# Learned estimates of DFT results for known or invented materials (not calculations)

At the ML-DFT-r2SCAN level, Cu2AgGa8 (space group P4/mmm) shows a cohesive energy of the solid of 3.0 eV per atom.
At the ML-DFT-r2SCAN level, NaSe<sub>2</sub>O<sub>4</sub> (space group Fd-3m, No. 227) shows a cohesive energy of the solid of 3.4 eV per atom.
According to ML-DFT-r2SCAN, AlFeCu6Sn2Pt3 (space group P-62m) has a cohesive energy of the solid of 4.5 eV per atom.
According to ML-r2SCAN+rVV10, tetragonal AlBi5In2 (space group I4mm) has a cohesive energy of the solid of 2.6 eV per atom.